{"formula": "a-(SiO2)0.68(ZrO2)0.2(CaO)0.12", "xc": "ML-r2SCAN", "remark": "a learned potential made the glass", "low-frequency dielectric constant": 7.1}
{"formula": "a-Si0.59Ca0.3B0.11O0.67N0.65", "xc": "ML-r2SCAN", "remark": "a learned potential made the glass", "low-frequency dielectric constant": 9}
{"formula": "a-(SiO2)0.87(MgO)0.13", "xc": "ML-r2SCAN", "remark": "a learned potential made the glass", "low-frequency dielectric constant": 4.4}
{"formula": "a-Co18P21C44N17 (at.%, 3.048 g/cm3)", "xc": "ML-r2SCAN", "remark": "a learned potential made the glass", "low-frequency dielectric constant": 14}
{"formula": "a-(ZnO)0.616(In2O3)0.258(SnO2)0.088(HfO2)0.038", "xc": "ML-r2SCAN", "remark": "a learned potential made the glass", "low-frequency dielectric constant": 15}
{"formula": "amorphous Si47Co35Y18 oxynitride with 65% N", "xc": "ML-r2SCAN", "remark": "a learned potential made the glass", "low-frequency dielectric constant": 13}
{"formula": "a-(In2O3)0.351(WO3)0.338(SrO)0.162(HfO2)0.149", "xc": "ML-r2SCAN", "remark": "a learned potential made the glass", "low-frequency dielectric constant": 15}
{"formula": "a-(Bi2O3)0.527(SiO2)0.29(HfO2)0.183", "xc": "ML-r2SCAN", "remark": "a learned potential made the glass", "low-frequency dielectric constant": 22}